Surrogate-model predictions

[surrogate r2SCAN+rVV10] cubic Mo(110) on top of tetragonal W5Si3(100): work of separation = 3.54 J/m²
[surrogate r2SCAN+rVV10] hexagonal LaCu2(0001) on top of cubic Cs(110): work of separation = 0.88 J/m²
[surrogate r2SCAN+rVV10] tetragonal CuPN2(100) on top of orthorhombic Sn2S3(001): work of separation = 1.03 J/m²
[surrogate r2SCAN+rVV10] cubic MgAu(110) on top of cubic Si(111) (remark: this method failed a lab check: work of separation): work of separation = 2.35 J/m²
[surrogate r2SCAN+rVV10] Fd-3m YIr2(111) on Im-3m W(100): work of separation = 4.64 J/m²
[surrogate r2SCAN+rVV10] hexagonal CdS(0001)A on top of rhombohedral GaGeTe(0001): work of separation = 0.21 J/m²
[surrogate r2SCAN+rVV10] cubic Cu(110) on top of tetragonal CoSn2(110): work of separation = 2.3 J/m²
[surrogate r2SCAN+rVV10] orthorhombic Bi2O2S(110) on top of rhombohedral CaUO4(01-12): work of separation = 0.44 J/m²
[surrogate r2SCAN+rVV10] hexagonal WC(10-10) on top of hexagonal Hf5Ge3(10-10): work of separation = 4.9 J/m²
[surrogate r2SCAN+rVV10] tetragonal Ni2B(110) on top of rhombohedral Al2O3(0001) (remark: this method failed a lab check: work of separation): work of separation = 1.69 J/m²
[surrogate r2SCAN+rVV10] Pnma Ni2Si(001) on C2/m BaBiO3(111) (remark: this method failed a lab check: work of separation): work of separation = 3.11 J/m²
[surrogate r2SCAN+rVV10] hexagonal Zr2N2S(0001) on top of cubic CdSe(110): work of separation = 0.43 J/m²